Estimated by a model fitted to DFT

{"compound": "titanium digermanide (001) [Fddd]/magnesium antimonide (10-11) [P-3m1] stack", "method": "ML-predicted r²SCAN+rVV10", "remark": "this method failed a lab check: work of separation", "work of separation [J/m²]": 1.07}
{"compound": "aluminum diboride (10-12) [P6/mmm]/BBO(11-20) [R3c] stack", "method": "ML-predicted r²SCAN+rVV10", "remark": "this method failed a lab check: work of separation", "work of separation [J/m²]": 1}
{"compound": "gold(110) [Fm-3m]/iridium triarsenide (110) [Im-3] stack", "method": "ML-predicted r²SCAN+rVV10", "remark": "this method failed a lab check: work of separation", "work of separation [J/m²]": 2.04}
{"compound": "Fm-3m Yb(100) on Fm-3m Pt(111)", "method": "ML-predicted r²SCAN+rVV10", "work of separation [J/m²]": 3.96}
{"compound": "molybdenum monoboride (001) [I4_1/amd]/lutetium(10-11) [P6_3/mmc] stack", "method": "ML-predicted r²SCAN+rVV10", "work of separation [J/m²]": 3.81}
{"compound": "yttrium phosphide (100) [Fm-3m]/lanthanum bromide (10-10) [P6_3/m] stack", "method": "ML-predicted r²SCAN+rVV10", "remark": "this method failed a lab check: work of separation", "work of separation [J/m²]": 0.36}
{"compound": "Pm-3m ZrRu(111) on F-43m ZnSe(110)", "method": "ML-predicted r²SCAN+rVV10", "remark": "this method failed a lab check: work of separation", "work of separation [J/m²]": 2.13}
{"compound": "silver(III) oxide (010) [Fdd2]/magnesium iodide (0001) [P-3m1] stack", "method": "ML-predicted r²SCAN+rVV10", "work of separation [J/m²]": 0.4}
{"compound": "Im-3m Nb(110) on Fm-3m BaO(100)", "method": "ML-predicted r²SCAN+rVV10", "remark": "this method failed a lab check: work of separation", "work of separation [J/m²]": 1.38}